Estimates for ideal, clean interfaces

MoB (001)/LaSb (100) interface | ML-predicted r2SCAN+rVV10 | work of separation per unit area: 1.87 J/m^2
P63/mmc ZrNi3(0001) on R-3c Fe2O3(0001) | ML-predicted r2SCAN+rVV10 (remark: this method failed a lab check: work of separation) | work of separation per unit area: 3.74 J/m^2
Fm-3m Yb(111) on R-3m YOF(0001) | ML-predicted r2SCAN+rVV10 (remark: this method failed a lab check: work of separation) | work of separation per unit area: 0.85 J/m^2
BaNb2O6 (001)/TaON (111) interface | ML-predicted r2SCAN+rVV10 | work of separation per unit area: 1.76 J/m^2
Sr2Ru3O10 (100)/Hf2Si (101) interface | ML-predicted r2SCAN+rVV10 | work of separation per unit area: 3.43 J/m^2
P21/c MoO2(100) on Pm-3m LuPd(111) | ML-predicted r2SCAN+rVV10 | work of separation per unit area: 2.39 J/m^2
P42/nmc ZrO2(001) on I4/mmm Sr2TiO4(001) | ML-predicted r2SCAN+rVV10 | work of separation per unit area: 0.55 J/m^2
NbRu (110)/LaCu2 (10-11) interface | ML-predicted r2SCAN+rVV10 | work of separation per unit area: 3.31 J/m^2
MoSi2 (110)/Bi4O7 (010) interface | ML-predicted r2SCAN+rVV10 (remark: this method failed a lab check: work of separation) | work of separation per unit area: 1.1 J/m^2
Pm-3m LuMg(100) on F-43m BN(100) | ML-predicted r2SCAN+rVV10 (remark: this method failed a lab check: work of separation) | work of separation per unit area: 5.15 J/m^2
Sr3P4 (010)/GdNbO4 (010) interface | ML-predicted r2SCAN+rVV10 | work of separation per unit area: 0.9 J/m^2
Sr3As4 (110)/KAuO2 (010) interface | ML-predicted r2SCAN+rVV10 | work of separation per unit area: 0.52 J/m^2
Im-3m Mo(100) on Fm-3m NdTe(100) | ML-predicted r2SCAN+rVV10 | work of separation per unit area: 2.53 J/m^2
Nb3B2 (100)/InOF (101) interface | ML-predicted r2SCAN+rVV10 (remark: this method failed a lab check: work of separation) | work of separation per unit area: 2.65 J/m^2
R-3m PdCoO2(01-15) on P63/mmc Hf(10-11) | ML-predicted r2SCAN+rVV10 | work of separation per unit area: 4.96 J/m^2
Pm-3m TbMg(110) on P-3m1 ZrS2(0001) | ML-predicted r2SCAN+rVV10 (remark: this method failed a lab check: work of separation) | work of separation per unit area: 1.95 J/m^2